Surrogate-model predictions for materials that may not exist

crystal  space group  system  theory  result
CaOsP5Pd5Sr3  #99  -  ML-r²SCAN  predicted band gap including spin-orbit coupling 0.00 eV
BeC3CaSi2  #194  -  ML-r²SCAN  band-gap shift per unit pressure -6 meV/GPa
PbS3  #11  (001) face, from the bulk band edges  ML-r2SCAN+rVV10  electron affinity χ 4.35 eV
Ti3Pd  Pm-3n  -  ML-r²SCAN  imaginary dielectric function ε2 (interband only) at 2 eV 22.2
GeO4Ta  #59  -  ML-r2SCAN+U shifted to the HSE06 gap  n(589 nm) 2.21
AuInO4Sr2  #123  -  ML-r²SCAN  effective mass of conduction electrons within the a–b plane 0.45 m0
CdMnBr4  R-3m  -  ML-r2SCAN+U+rVV10 shifted to the HSE06 gap  real part of the refractive index for E ∥ c at 589 nm 2.00
HfGeTe4(010)/InF3(0001) interface  -  -  ML-r2SCAN+rVV10  interface dipole (ID) -1.09 eV